AsTeSe2 (P1, no. 1), temperature: 300
functional: ML-r2SCAN+rVV10
mean lattice thermal conductivity with one isotope of each element at 300 K by the Boltzmann equation in r2SCAN: 0.46 W/(m K)

NaNO3 (R3c, no. 161), temperature: 300
functional: ML-r²SCAN
mean lattice thermal conductivity with one isotope of each element at 300 K by the Boltzmann equation in r2SCAN: 1.27 W/(m K)

MgNi3P4O14 (P2_1/c, no. 14), at a temperature of 300 K
functional: ML-r2SCAN+U
isotopically pure lattice thermal conductivity: 4.7 W/(m K)

ZrGaCuSe3 (Cmcm, no. 63), at a temperature of 300 K
functional: ML-r²SCAN
isotopically pure lattice thermal conductivity: 1.15 W/(m K)

Mn2Y2O3S2 (I4/mmm, no. 139), at a temperature of 300 K
functional: ML-r²SCAN
isotopically pure lattice thermal conductivity: 2.20 W/(m K)

AuHoSeS (P3m1, no. 156), at a temperature of 300 K
functional: ML-r2SCAN+rVV10
isotopically pure lattice thermal conductivity: 1.05 W/(m K)

Co6CdCaF16 (I422, no. 97), at a temperature of 300 K
functional: ML-r2SCAN+U
isotopically pure lattice thermal conductivity: 2.78 W/(m K)

Tl2Sr2O2Te3 (C2/m, no. 12)
functional: ML-r2SCAN+rVV10
mean lattice thermal conductivity with one isotope of each element at 300 K by the Boltzmann equation in r2SCAN: 0.89 W/(m K)

RbBaVS4 (P21/m), temperature: 300
functional: ML-r²SCAN
mean lattice thermal conductivity with one isotope of each element at 300 K by the Boltzmann equation in r2SCAN: 0.46 W/(m K)

VCa2F8 (C2/m, no. 12), at a temperature of 300 K
functional: ML-r2SCAN+U
isotopically pure lattice thermal conductivity: 2.74 W/(m K)

AlTa3V6O24 (R3, no. 146), at a temperature of 300 K
functional: ML-r²SCAN
isotopically pure lattice thermal conductivity: 1.35 W/(m K)

Ge4Te3S (R3m, no. 160), temperature: 300
functional: ML-r2SCAN+rVV10
mean lattice thermal conductivity with one isotope of each element at 300 K by the Boltzmann equation in r2SCAN: 2.14 W/(m K)